compound, symmetry, case, functional, remark, result
4H-SiC (0001) contacted by Hf3Si2, -, -, ML-r2SCAN with HSE06 band edges, this method failed a lab check, n-type SBH 0.94 eV
Mn6Ge3Ga2, "P-1, #2", -, ML-r2SCAN, -, rigidity modulus 48.3 GPa
amorphous Si51Ti49 oxynitride with 30% N, -, -, ML-r2SCAN, a learned potential made the glass, ΔE_form -2.32 eV atom⁻¹
Hf2ZrRh3, "P-3m1, #164", -, ML-r2SCAN, -, ΔE_f -0.86 eV atom⁻¹
Mg2(BO3)F, Pnma, Si on B's site, ML-r2SCAN with HSE06 band edges, further charges may be stable, ε(1+/0) − E_v 3.43 eV
monolayer ZrNCl on a Cd (0001) electrode, -, -, ML-r2SCAN+rVV10 with HSE06 band edges, this method failed a lab check, n-type SBH 0.12 eV
solid solution of nitrogen in gold at a temperature of 500 K, -, -, ML-r2SCAN, -, grain boundary segregation free energy -0.35 eV
DyAlO3, P63/mmc, "Al migration by the interstitial mechanism, charge: 2, path: the easiest", ML-r2SCAN on a learned potential's paths, -, barrier height for migration 1.15 eV
Co2Pd3Zn4, "P4/nmm, #129", -, ML-r2SCAN, -, rigidity modulus 52 GPa
"melt-quenched amorphous Ta2O5-PbO-TiO2 (29.2 mol% PbO and 24.8 mol% TiO2, balance Ta2O5)", -, -, ML-r2SCAN, a learned potential made the glass, low-frequency dielectric constant 21.6
BaSnO3/Ba0.5Sr0.5Hf0.25Ti0.75O3 heterostructure on BiAl0.75Ga0.25O3(001), -, -, an ML model of a dielectric-dependent hybrid + SOC, this method failed a lab check, conduction band step from BaSnO3 to Ba0.5Sr0.5Hf0.25Ti0.75O3 0.33 eV
YB12 on Ge(110), -, -, ML-r2SCAN with HSE06 band edges, this method failed a lab check, n-type SBH 0.47 eV
"Pnma YCuS2 (100)/P63/mmc MoTe2 (0001) stack, fit 2", -, -, ML-r2SCAN+rVV10, this method failed a lab check, work per unit area to separate the interface into two free surfaces 0.29 J/m²
Fm-3m MgS(100) on Fm-3m SnTe(110), -, -, ML-r2SCAN+rVV10, this method failed a lab check, work per unit area to separate the interface into two free surfaces 0.32 J/m²
V3Zn2N(310) surface, "P4132, #213", -, ML-r2SCAN, -, work function Φ 4.03 eV
GdMgAg, P-62m, "neutral Ag vacancy, Ag-rich", ML-r2SCAN, -, E_form 1.22 eV
TlIrS2, "R3m, #160", -, ML-r2SCAN, -, hole effective mass 0.72 m₀
Lu3Sc5O12, Ia-3d, -, ML-r2SCAN, -, static ε_r 20.5
AlGaN2 (0001) contacted by La5Si3, -, -, ML-r2SCAN, -, energy per unit interface area 0.45 J/m²
Co(ClO3)4, "P21, #4", -, ML-r2SCAN+U, -, estimated bandgap energy 2.47 eV
melt-quenched amorphous B44H26C18Cu12 (mass density 2.634 g cm⁻³), -, -, ML-r2SCAN+rVV10, a learned potential made the glass, tensile modulus 346 GPa
CuRhO2, "R-3m, #166", Er replacing Cu, ML-r2SCAN with HSE06 band edges, further charges may be stable; 4f levels left out, ε(1+/0) − E_v 2.15 eV
P63/mmc Zr (0001)/Fm-3m Ag (111) stack, -, -, ML-r2SCAN+rVV10, this method failed a lab check, work per unit area to separate the interface into two free surfaces 2.97 J/m²
Rb4BeP2, "R-3m, #166", -, ML-r2SCAN+rVV10, -, CBM effective mass 0.31 m₀
LuYO2(O2), Cm, N on O's site, ML-r2SCAN with HSE06 band edges, further charges may be stable, ε(1+/0) − E_v 2.09 eV
Cs2Zn3Ag2Cl2F8, Cmc21, -, ML-r2SCAN+rVV10, -, hole effective mass 4.8 m₀
Mg2GaAu5, "I4/mmm, #139", -, ML-r2SCAN, -, estimated bandgap energy 0.00 eV
C6H4ZrClO5Pd, "P21/c, #14", -, ML-r2SCAN+rVV10, -, hole effective mass 10.0 m₀
Sr, Im-3m, dilute Zr solute, ML-r2SCAN, -, E_sol relative to the pure solute element 1.32 eV
V4SiSe4S4, "F-43m, #216", temperature: 300, ML-r2SCAN+rVV10, -, "lattice contribution to the thermal conductivity at room temperature (directional average, single isotope per element, r2SCAN + BTE) 7.4 W/mK"
Ca7Sc42Nb7Bi14Sb, P-62m, -, ML-r2SCAN, -, K_0 65 GPa
AgGaO2, P63/mmc, at 300 K, ML-r2SCAN+U, -, lattice thermal conductivity without isotope scattering 25.1 W/mK